# Machine-learning estimates for real and hypothetical materials

Task: estimate the ML-r2SCAN meta-GGA result for Zr5C4O [Immm].
Answer: Fermi velocity v_F (rms) 6.8 ×10⁵ m/s

Q: What does ML-r2SCAN meta-GGA give for BaAg4Cd [P-6m2]?
A: The Young's modulus E is 53 GPa.

Q: What does ML-r2SCAN+rVV10 give for orthorhombic NaPoCl2F [Fmmm, #69]?
A: The crystallographic density D_x is 4.4 g/cm^3.

Q: What does ML-r2SCAN shifted to the HSE06 gap+SOC give for orthorhombic SrMg2O3 [Immm, #71]?
A: The direct absorption onset at α = 10 μm⁻¹ is 5.9 eV.